Estimated by a model fitted to DFT

## V₃B₄ (001) on Ti₅Si₄ (101)
estimated r²SCAN+rVV10 results
W_sep: 4.67 J m⁻²

## AlO₂H (100) on TeO₃ (11-20)
estimated r²SCAN+rVV10 results
W_sep: 1.98 J m⁻²

## Cmcm BaPd(010) on P4/nmm LaOF(100)
estimated r²SCAN+rVV10 results
remark: this method failed a lab check: work of separation
W_sep: 0.57 J m⁻²

## NbAu₂ (10-10) on NdCd (100)
estimated r²SCAN+rVV10 results
W_sep: 3.58 J m⁻²

## Al (110) on MoO₃ (100)
estimated r²SCAN+rVV10 results
remark: this method failed a lab check: work of separation
W_sep: 2.19 J m⁻²

## TeO₃ (01-12) on AlF₃ (01-12)
estimated r²SCAN+rVV10 results
W_sep: 2.46 J m⁻²

## Cmcm CrB(010) on Immm RbO(001)
estimated r²SCAN+rVV10 results
remark: this method failed a lab check: work of separation
W_sep: 0.49 J m⁻²

## Sc₃InN (100) on ZrH₂ (101)
estimated r²SCAN+rVV10 results
W_sep: 1.87 J m⁻²